Estimates, from a fitted model

compound | ML-estimated band gap [eV]
Al0.2Ga0.8N3O9 | 4.70
magnesium niobium sulfide MgNb2S6 | 1.26
RbSc2Ag3Te4.99S0.01 | 0.80
Eu0.25Ca0.75ErCuS3 | 2.25
LiIn0.2Ga0.8Ge2Se6 | 2.46
Bi2Se2.8S0.2 | 0.51
BeTi0.8Si0.2Sb2 | 0.39
cesium indium sulfide CsIn5S6 | 2.27
SrZrGe2Se5S2 | 1.78
Cu2CoGeSe0.4S3.6 | 1.58
Rb2Ge0.2Hg3Sn1.8S8 | 2.49
Si0.01Ti0.99O2 | 3.21
In8S1.43Te13.57 | 0.98
vanadium thallium sulfide V2Tl4S11 | 1.52
CuHg2InSe4 | 0.42
Dy4Ge(TeO)4 | 0.79
sodium lanthanum telluride NaLaTe2 | 2.33
zinc hafnium zirconium oxide ZnHf0.4Zr0.6O3 | 4.66
Cu0.4725Al0.62Ag0.2025P0.365S2 | 2.85
CsLaGeO4 | 5.44
Co2Te2O9 | 2.25
europium praseodymium oxide Eu0.85Pr0.15O | 0.93
CaSO3 | 5.92
ScYbTe3 | 0.56
FeHf2(SN)2 | 1.47
K3MoSe4F | 2.12
CuInSO | 1.45
GeW2S5 | 1.33
Si2AgSbS6 | 2.08
SnS1.78Se0.22 | 1.94
neodymium gallium nitride NdGaN2 | 2.71
Li2Fe3(SeO3)4 (P-1) | 2.77